BaP10 (Cmc21), C_P defect by ML-DD-RSH-CAM (remark: further charges may be stable) -> acceptor level (0/−1) above E_v 0.79 eV
BaLu2F8 (C2/m) by ML-DFT-r2SCAN -> effective mass of holes 7.6 m₀
NbSeCl3 (P2/c), S on Cl's site, in the growth that favours it most by ML-r²SCAN+rVV10 with HSE06 band edges (remark: further charges may be stable) -> formation energy ΔE_f with the Fermi level at the center of the bandgap 0.76 eV
Zr6RuAs2 (P-62m) by ML-DFT-PBEsol -> shear modulus of elasticity 63 GPa
strontium(001)/Ti-terminated Ti2AlC(0001) (211 MAX type) by ML-r²SCAN+rVV10 (remark: this method failed a lab check) -> ideal work of separation 1.75 J/m^2
In2Si6Ge2N3O4 (C2/m) by ML-DFT-r2SCAN -> shear modulus of elasticity 46.2 GPa
amorphous TiYLaZrOxNy (Ti:Y:La:Zr = 40:38:16:6, O:N = 35:65) by ML-r²SCAN+rVV10 (remark: a learned potential made the glass) -> formation energy per atom (E_form) -2.37 eV per atom
amorphous SiO2/HfO2 with an oxide layer of 75% Lu and 25% P by ML-DFT-r2SCAN (remark: a learned potential made the glass; this method failed a lab check; the HfO2 is largely crystalline) -> change in threshold voltage -0.247 V